Output of a DFT surrogate for materials that may not exist (not first-principles results):

copper containing dissolved thallium at 900 kelvin was studied in ML-r²SCAN, where its free energy of segregation to grain boundaries equals -0.72 eV.
Within ML-r²SCAN, platinum containing dissolved bismuth at 550 kelvin is found to have a free energy of segregation to grain boundaries of -0.72 eV.
platinum containing dissolved bismuth at 750 kelvin was studied in ML-r²SCAN, where its free energy of segregation to grain boundaries equals -0.68 eV.
Within ML-r²SCAN, platinum containing dissolved zinc at 750 kelvin is found to have a free energy of segregation to grain boundaries of 0.02 eV.